ML estimates for materials that may not exist (not simulated directly):

Sc<sub>2</sub>GaAl (space group Fm-3m) by ML-r2SCAN -> plasma frequency 3.63 eV
Eu<sub>2</sub>Mn<sub>4</sub>ZnGe<sub>3</sub> (space group P-4m2) by ML-r2SCAN -> plasma frequency 1.44 eV
Pt<sub>2</sub>AgZn<sub>6</sub> (space group C2/m) by ML-r2SCAN -> plasma frequency 6.67 eV
Mg2Ga5Al (space group Pbam) by ML-r2SCAN -> plasma frequency 8.89 eV
Y3SnN (space group Cmcm) by ML-r2SCAN -> plasma frequency 3.00 eV
LaMnRuC<sub>2</sub> (space group I-4m2) by ML-r2SCAN -> plasma frequency 3.54 eV
TcNi (space group P4/mmm) by ML-r²SCAN, from the Fermi surface -> mean plasma frequency 6.94 eV
Ce<sub>3</sub>Tl (space group Pm-3m) by ML-r2SCAN -> plasma frequency 2.31 eV